Estimates for ideal, clean interfaces

At the ML-estimated r²SCAN+rVV10 level, a film of PtTe (0001) (R-3m) on Ti3AlC2 (0001) (P6_3/mmc) shows a work of separation of 2.67 J/m².
At the ML-estimated r²SCAN+rVV10 level, a film of NdB6 (111) (Pm-3m) on WN (0001) (P-6m2) shows a work of separation of 4.76 J/m².
According to ML-estimated r²SCAN+rVV10, a film of RhTe (10-10) (P6_3/mmc) on Nb3Si2 (110) (P4/mbm) has a work of separation of 2.9 J/m².
At the ML-estimated r²SCAN+rVV10 level, Fm-3m Co2MnSn(110) on Fm-3m PbF2(110) (remark: this method failed a lab check: work of separation) shows a work of separation of 1.06 J/m².
According to ML-estimated r²SCAN+rVV10, Pm-3m VIr3(110) on Fm-3m La(100) has a work of separation of 4.54 J/m².
According to ML-estimated r²SCAN+rVV10, a film of TmAu (110) (Pm-3m) on TiAl3 (101) (I4/mmm) has a work of separation of 2.62 J/m².
At the ML-estimated r²SCAN+rVV10 level, a film of BN (100) (F-43m) on Sr2GeSe4 (010) (Ama2) shows a work of separation of 1.05 J/m².
At the ML-estimated r²SCAN+rVV10 level, a film of TiGa3 (101) (I4/mmm) on PbBr2 (101) (Pnma) (remark: this method failed a lab check: work of separation) shows a work of separation of 0.75 J/m².
According to ML-estimated r²SCAN+rVV10, P4/mmm Ba2Nb5O9(001) on P42/mnm FeF2(110) (remark: this method failed a lab check: work of separation) has a work of separation of 1.47 J/m².
At the ML-estimated r²SCAN+rVV10 level, P-62m Pd2Si(0001) on Fdd2 PdF4(110) (remark: this method failed a lab check: work of separation) shows a work of separation of 3.32 J/m².
At the ML-estimated r²SCAN+rVV10 level, a film of LaTe (100) (Fm-3m) on Ho (10-11) (P6_3/mmc) shows a work of separation of 1.3 J/m².
According to ML-estimated r²SCAN+rVV10, Pnma PtSi(101) on Fm-3m Rh(111) has a work of separation of 3.77 J/m².
According to ML-estimated r²SCAN+rVV10, a film of PaAs (100) (Fm-3m) on Al4C3 (0001) (R-3m) (remark: this method failed a lab check: work of separation) has a work of separation of 0.96 J/m².
According to ML-estimated r²SCAN+rVV10, a film of Bi2Te2Se (0001) (R-3m) on CaMg2As2 (0001) (P-3m1) has a work of separation of 0.51 J/m².
At the ML-estimated r²SCAN+rVV10 level, Mo (110) on a RuO2 (100) substrate (remark: this method has passed no lab check, and failed one on pairs that react) shows a work of separation of 4.25 J/m².
At the ML-estimated r²SCAN+rVV10 level, F-43m TiNiSn(110) on F-43m CdS(110) shows a work of separation of 2.08 J/m².
At the ML-estimated r²SCAN+rVV10 level, Pm-3m LaZn(100) on Fm-3m TaN(100) shows a work of separation of 2.13 J/m².
According to ML-estimated r²SCAN+rVV10, Na (110) on a rutile-type GeO2 (100) substrate (remark: this method failed a lab check: a work of adhesion's change between two substrates) has a work of separation of 1.43 J/m².
At the ML-estimated r²SCAN+rVV10 level, a film of Cd (10-10) (P6_3/mmc) on K2Te (111) (Fm-3m) (remark: this method failed a lab check: work of separation) shows a work of separation of 0.35 J/m².
At the ML-estimated r²SCAN+rVV10 level, P63/mmc MnSb(10-10) on Ia-3 Mg3P2(110) (remark: this method failed a lab check: work of separation) shows a work of separation of 1.28 J/m².
At the ML-estimated r²SCAN+rVV10 level, a film of V2GaC (0001) (P6_3/mmc) on MgB7 (001) (Imma) (remark: this method failed a lab check: work of separation) shows a work of separation of 3.87 J/m².
According to ML-estimated r²SCAN+rVV10, Ca (111) on a CaWO4 (001) substrate (remark: this method failed a lab check: a work of adhesion's change between two substrates) has a work of separation of 1.27 J/m².
At the ML-estimated r²SCAN+rVV10 level, Al(001) on CaTiO3(001) (orthorhombic perovskite structure) (remark: this method failed a lab check: a work of adhesion's change between two substrates) shows a work of separation of 1.1 J/m².
At the ML-estimated r²SCAN+rVV10 level, a film of ZrN (100) (Fm-3m) on PdGa (110) (P2_13) shows a work of separation of 2.21 J/m².